compound & space group & functional & result \\
\hline
KHg(CN)$_2$Br & Cmcm, no. 63 & ML-r2SCAN+SOC & conduction spin splitting coefficient α 0.0000 eV Å \\
junction between GaAsP (P fraction 0.75) and In$_{0.0625}$Ga$_{0.9375}$As$_{0.8125}$P$_{0.1875}$, (001) orientation, at the in-plane lattice constant of GaAs & - & ML-HSE06+SOC & predicted first layer's gap 1.65 eV \\
La$_3$P$_2$Y$_7$ & R-3m, no. 166 & ML-DFT-r2SCAN & rms Fermi velocity 2.27 ×10⁵ m/s \\
Mg$_{11}$Ir$_2$ & I-43m, no. 217 & ML-DFT-r2SCAN & states at Fermi level with spin-orbit coupling 0.425 per eV per atom \\
Ta$_4$RuPt$_3$ & P4/mmm, no. 123 & ML-DFT-r2SCAN & interband ε2 (0.5 eV) 56 \\
Y$_6$GeMo$_2$S$_3$ & C2/m, no. 12 & ML-r2SCAN+rVV10 & interband ε2 (1.25 eV) 15.6 \\
junction between InPSb (Sb fraction 0.5) and AlAsSb (Sb fraction 0.9375), (001) orientation, at the in-plane lattice constant of GaSb & - & ML-HSE06+SOC & predicted first layer's gap 0.480 eV \\
CaZnGaPd$_6$Au & P4/mmm, no. 123 & ML-DFT-r2SCAN & Poisson ratio 0.360 \\
Nb$_{10}$Si$_3$As$_3$ & P-62m, no. 189 & ML-DFT-r2SCAN & unscreened plasma energy of free electrons 2.76 eV \\
AgSbTe$_3$ & P2$_1$/m, no. 11 & ML-r2SCAN+rVV10 & cohesive energy 2.71 eV/atom \\
CaAu$_2$Al$_9$ & P6/mmm, no. 191 & ML-DFT-r2SCAN & universal anisotropy index 2.12 \\
Mg$_3$NiCl$_8$ & R-3m, no. 166 & ML-r2SCAN+rVV10 and HSE06 & birefringence 0.134 \\
Al$_2$Si$_5$Pt & Cmm2, no. 35 & ML-DFT-r2SCAN & permittivity at 633 nm (ε2) 17.9 \\
V6BaPd & Pm-3 & ML-DFT-r2SCAN & interband ε2 (3 eV) 16.3 \\
Dy(GeO$_3$)Cl & P-62m, no. 189 & ML-DFT-r2SCAN & elastic constant (C44) 37.9 GPa \\
GeBa$_3$ & Pmm2, no. 25 & ML-DFT-r2SCAN & least unscreened plasma energy over polarisations 0.93 eV \\
Y$_6$Al$_2$GeS$_{14}$ & P3, no. 143 & ML-DFT-r2SCAN & strongest infrared line's intensity 1988 km/mol \\
Sr2CeAg2S5 & P-42m & ML-r2SCAN shifted to the HSE06 gap & direct absorption at 589 nm 10.8 per μm \\
PdBe3 & P-4m2 & ML-DFT-r2SCAN & magnetic moment 0.000 μB/atom \\
Mo$_2$W$_3$Zr & C2/m, no. 12 & ML-DFT-r2SCAN & rms Fermi velocity 6.68 ×10⁵ m/s \\
Al(CH$_3$)$_5$(BH$_4$)$_3$ & P6$_3$, no. 173 & ML-r2SCAN+rVV10 & predicted least direct gap 6.71 eV \\
C16H20InO10 & P-1 & ML-r2SCAN+rVV10 shifted to the HSE06 gap & birefringence at 589 nm 0.37 \\
LiMnTe$_2$ & P-3m1, no. 164 & ML-r2SCAN+rVV10 & plasmonic quality −ε1/ε2 at 633 nm 0.00 \\
C13H14N2O4S2 & P21 & ML-r2SCAN+rVV10 & elastic constant (C13) 10 GPa \\
Ti$_2$Rh$_5$Al & Pbam, no. 55 & ML-DFT-r2SCAN & rms Fermi velocity 2.96 ×10⁵ m/s \\
Zr$_4$In$_6$Ga$_5$Ag & P6$_3$mc, no. 186 & ML-DFT-r2SCAN & cohesive energy 3.73 eV/atom \\
NaAlSe$_2$ & P-4m2, no. 115 & ML-r2SCAN+rVV10 & density 3.51 g/cm³ \\
AlFeCo$_2$O$_6$ & I-4m2, no. 119 & ML-r2SCAN+U & vibrational free energy (50 K) 80.7 meV/atom \\
Cu27Pb2Ga24Sb4 & R-3m & ML-DFT-r2SCAN & Young's modulus 87 GPa \\
Pr$_3$Pt$_3$Sb$_4$ & I-43d, no. 220 & ML-DFT-r2SCAN & interband ε2 (0.75 eV) 25.3 \\
Sn-terminated orthorhombic perovskite-type strontium stannate (010)–ruthenium aluminide (110) interface & - & ML-r2SCAN+rVV10 & spacing 1.61 Å \\
TiTa$_3$C & C2, no. 5 & ML-DFT-r2SCAN & elastic constant (C33) 348 GPa \\